Estimates, from a fitted model

For each compound: ML-estimated Debye temperature [kelvins]; ML-estimated mean atomic volume [Å³ per atom]
CsCuScF6, 280 16.00
CoPb2, 180 20.8
Lu0.9Sc0.1MnSi (Pnma), 350 17.54
GeLiMn, 350 15.44
Ge2Ir2Ta, 220 15.63
Pd3Tl2, 200 17.78
Fe8LuMn4, 400 13.00
Mo0.768Ti0.032B1.77C0.23, 790 8.61
Na0.03Li0.27TaSe2, 190 21.1
AsRhYb, 230 17.83
Ge3Pd6Sc3V, 280 15.98
K4CdBi2, 130 45.2
CdNbSe2, 210 21.9
B3La2Ru5Si, 320 14.91
CuRhSi, 380 12.73
TiRu0.05Fe0.95Co0.25Sb, 390 16.37
Co2Sb5, 320 21.9
NiPrSi2 (Cmcm), 440 17.29
Ba2Co3Si5, 350 19.17
SrRh, 200 25.7
Cu2InSm2, 230 22.2
Lu2Mo3O12, 300 15.47
Se0.72Te0.28, 160 28.1
AgMo, 330 16.30